Surrogate-model predictions

β-Ga2O3 [C2/m], P on Ga's site next to interstitial Ga by ML-HSE06 hybrid DFT -> binding energy (positive if they attract) (Fermi level at the host's own trapped hole's level) -1.51 eV
o-HfO$_{2}$ [Pca2$_{1}$], Lu$_{Hf}$-C$_{O}$ pair by ML-estimated HSE06 hybrid DFT -> binding energy (positive if they attract) (between neutral defects) 2.88 eV
HfSiO4 [I41/amd], Zn on Si's site next to Zn on Si's site by estimated HSE06 hybrid DFT -> binding energy (positive if they attract) (Zn_Si(0) + Zn_Si(0) → Zn_Si–Zn_Si(0)) 1.01 eV
diamond cubic Si [Fd$\bar{3}$m], Cl$_{i}$-Li$_{Si}$ pair by surrogate HSE06 hybrid DFT -> binding energy (positive if they attract) (Fermi level at mid-gap) 1.87 eV
α-quartz GeO2 [P3121], As on Ge's site next to La on Ge's site by ML-HSE06 hybrid DFT -> binding energy (positive if they attract) (between neutral defects) 4.58 eV
wurtzite GaN [P63mc], Sb on Ga's site next to a vacancy of N by ML-HSE06 hybrid DFT -> binding energy (positive if they attract) (Fermi level at the conduction band's bottom) 2.55 eV
quartz (SiO$_{2}$) [P3$_{2}$21], Si$_{O}$-C$_{Si}$ pair by ML-predicted HSE06 hybrid DFT -> binding energy (positive if they attract) (C_Si(+1) + Si_O(+2) → C_Si–Si_O(+3)) 3.62 eV
monoclinic ZrO2 [P21/c], Mo on Zr's site next to Ni on Zr's site by ML-HSE06 hybrid DFT -> binding energy (positive if they attract) (Mo_Zr(+2) + Ni_Zr(-2) → Mo_Zr–Ni_Zr(0)) 1.08 eV
4H-SiC, F$_{i}$-Cr$_{i}$ pair by ML-HSE06 hybrid DFT -> binding energy (positive if they attract) (between neutral defects) 3.51 eV
C [Fd-3m], S on C's site next to interstitial Be by ML-predicted HSE06 hybrid DFT -> binding energy (positive if they attract) (S_C(-1) + Be_i(0) → S_C–Be_i(-1)) 2.08 eV
beta-Si3N4 [P63/m], interstitial Li next to interstitial N by estimated HSE06 hybrid DFT -> binding energy (positive if they attract) (Li_i(+1) + N_i(-3) → Li_i–N_i(-2)) 3.25 eV
ZnGaInO$_{4}$ [P2/m], Hf$_{Ga}$-Ba$_{Zn}$ pair, alloy in an ordered configuration by ML-estimated HSE06 hybrid DFT -> binding energy (positive if they attract) (Ba_Zn(+1) + Hf_Ga(+1) → Ba_Zn–Hf_Ga(+2)) -0.04 eV
cubic In$_{2}$O$_{3}$, Hf$_{In}$-Ba$_{In}$ pair by surrogate HSE06 hybrid DFT -> binding energy (positive if they attract) (Fermi level at the host's own trapped hole's level) -0.1 eV